Surrogate-model predictions

{"formula": "wurtzite zinc oxide", "sg": "#186", "case": "C–Se complex (C_O–Se_O)", "xc": "ML-HSE06", "complex binding energy (energy released on pairing) for C_O[4+] + Se_O[0] ⇌ (C_O–Se_O)[4+] [eV]": 0.85}
{"formula": "polar orthorhombic hafnia", "sg": "#29", "case": "Sc–W complex (Sc_Hf–W_Hf)", "xc": "ML-predicted HSE06", "remark": "shallow levels aren't counted", "(5-/7-) thermodynamic transition level above the valence band edge [eV]": 5.92}
{"formula": "cubic GaAs (gallium arsenide)", "sg": "#216", "case": "diffusion of As-site C via As vacancies, zinc-blende, charge state 0", "xc": "ML-predicted r2SCAN", "migration barrier [eV]": 2.59}
{"formula": "zinc-blende indium phosphide", "case": "C–F complex (C_P–F_P)", "xc": "ML-estimated HSE06", "complex binding energy (energy released on pairing) for C_P[-] + F_P[2+] ⇌ (C_P–F_P)[+] [eV]": 0.71}
{"formula": "β-Ga2O3", "sg": "C2/m", "case": "Mg on Ga's site next to interstitial C", "xc": "estimated HSE06", "complex binding energy (energy released on pairing) for Mg_Ga[0] + Cᵢ[2+] ⇌ (Mg_Ga–Cᵢ)[2+] [eV]": 0.75}
{"formula": "HfSiO4", "sg": "I41/amd", "case": "Co migration by the interstitial mechanism, zircon-type, charge +3", "xc": "surrogate r2SCAN", "migration barrier [eV]": 1.05}
{"formula": "tetragonal ZrO₂ (zirconium dioxide)", "sg": "#137", "case": "migration of the Sn interstitial, tetragonal, charge state +4", "xc": "ML-estimated HSE06", "migration barrier [eV]": 2.61}
{"formula": "Si2N2O", "sg": "Cmc21", "case": "C on O's site next to Te on O's site", "xc": "estimated HSE06", "complex binding energy (energy released on pairing) for neutral defects [eV]": 0.87}